Tl3ScSe3 [P21/m]
functional: ML-r2SCAN and r2SCAN+rVV10
index of refraction: 3.1

GaNd<sub>3</sub>NiS<sub>7</sub> [R-3]
functional: ML-r2SCAN and HSE06
index of refraction: 2.6

SrPt2Sc2O8 [R-3m]
functional: ML-PBEsol+U, on the structure from r2SCAN+rVV10, of the electrons alone, at long wavelengths
index of refraction: 2.4

CaFN [C2/m]
functional: ML-hybrid DFT (HSE06)
index of refraction: 1.8

BeMgO<sub>3</sub>Zn [P6<sub>1</sub>]
functional: ML-r2SCANh, of the electrons alone, at long wavelengths
index of refraction: 1.8

CaHf<sub>4</sub>O<sub>9</sub> [Im-3m]
functional: ML-hybrid DFT (HSE06)
index of refraction: 2.1

Ba2CeO8H8 [P21/c]
functional: ML-r2SCAN and HSE06
index of refraction: 1.7

Lu<sub>4</sub>O<sub>12</sub>Ti<sub>3</sub> [P1]
functional: ML-hybrid DFT (HSE06)
index of refraction: 2.1

Ca<sub>2</sub>FeO<sub>3</sub>PbSe [P4/nmm]
functional: ML-r2SCAN and PBEsol+U
index of refraction: 2.8

BK<sub>3</sub>S<sub>3</sub> [P2/m]
functional: ML-hybrid DFT (HSE06)
index of refraction: 1.8

La<sub>5</sub>O<sub>16</sub>W<sub>4</sub> [P1]
functional: ML-hybrid DFT (HSE06)
index of refraction: 2.3

F<sub>6</sub>Rb<sub>2</sub>Ti [P-3m1]
functional: ML-DFT (r2SCAN)
index of refraction: 1.51

MnOPTh [P2<sub>1</sub>/c]
functional: ML-hybrid DFT (HSE06)
index of refraction: 3.2

LaPO4 [I41/a]
functional: ML-HSE06, of the electrons alone, at long wavelengths
index of refraction: 1.8

CdSb2F12 [C2]
functional: ML-hybrid DFT (HSE06)
index of refraction: 1.46

Bi<sub>3</sub>O<sub>6</sub>Y [R3c]
functional: ML-DFT (r2SCAN)
index of refraction: 2.3